Output of a DFT surrogate for possibly hypothetical materials

Task: estimate the ML-r2SCAN meta-GGA result for Ag3LiZr2O6 (space group C2/m).
Answer: CBM effective mass 0.71 m0

Task: estimate the ML-r2SCAN meta-GGA result for K2Sn(OH)6 (space group R-3).
Answer: CBM effective mass 0.47 m0

Task: estimate the ML-r2SCAN+rVV10 result for BiIn3S6 (space group P21/m).
Answer: CBM effective mass 0.65 m0

Q: What does ML-r2SCAN+rVV10 give for LiNpH2Cl8 (space group P-1)?
A: The CBM effective mass is 17.1 m0.